Estimated by a model fitted to DFT

{"compound": "Pnma PtSi(011) on Pm-3m YAg(111)", "method": "ML-predicted r²SCAN+rVV10", "work of separation per unit area [J/m^2]": 2.96}
{"compound": "Fd-3m YIr2(110) on R3m GeTe(11-20)", "method": "ML-predicted r²SCAN+rVV10", "remark": "this method failed a lab check: work of separation", "work of separation per unit area [J/m^2]": 2.74}
{"compound": "TiAlN₂ (001) [rock salt (100)]/antimony (011̄5) junction", "method": "ML-predicted r²SCAN+rVV10", "work of separation per unit area [J/m^2]": 1.21}
{"compound": "RbLaO₂ (0001)/copper scandium oxide (101̄0) junction", "method": "ML-predicted r²SCAN+rVV10", "work of separation per unit area [J/m^2]": 0.3}